Approximate values from a learned model for known or invented materials (not first-principles results)

ML-r2SCAN run on AlBe2LiS4 (I-42m, #121) (remark: without LO-TO splitting) finished: top zone-centre optical mode = 571 cm⁻¹
ML-r2SCAN run on Pt3Cu6Al2Zr (I4/mmm, #139) (remark: without LO-TO splitting) finished: top zone-centre optical mode = 318 cm⁻¹
ML-r2SCAN run on CsKNi(CN)4 (C2/c) (remark: without LO-TO splitting) finished: top zone-centre optical mode = 2275 cm⁻¹
ML-r2SCANh run on Lu2CoCuO4 (P2/m) (remark: without LO-TO splitting) finished: top zone-centre optical mode = 673 cm⁻¹
ML-HSE06 run on C3H4N2OS (P21/c, #14) (remark: without LO-TO splitting) finished: top zone-centre optical mode = 3370 cm⁻¹
ML-r2SCAN+rVV10 run on MgCu2SiSe4 (I-42m, #121) (remark: without LO-TO splitting) finished: top zone-centre optical mode = 411 cm⁻¹
ML-r2SCAN+rVV10 run on C17H9F4N (P-1, #2) (remark: without LO-TO splitting) finished: top zone-centre optical mode = 3074 cm⁻¹
ML-HSEsol run on K2SeBr6 (I4/m, #87) (remark: without LO-TO splitting) finished: top zone-centre optical mode = 214 cm⁻¹
ML-r2SCAN+rVV10 run on Sr3Te2S (P-3m1) (remark: without LO-TO splitting) finished: top zone-centre optical mode = 214 cm⁻¹
ML-HSE06 run on C9H18N2O3S (P21) (remark: without LO-TO splitting) finished: top zone-centre optical mode = 3299 cm⁻¹
ML-r2SCAN run on Y3CuO6 (Ia-3) (remark: without LO-TO splitting) finished: top zone-centre optical mode = 585 cm⁻¹
ML-r2SCAN+U run on CsFeGeO4 (Pc) (remark: without LO-TO splitting) finished: top zone-centre optical mode = 874 cm⁻¹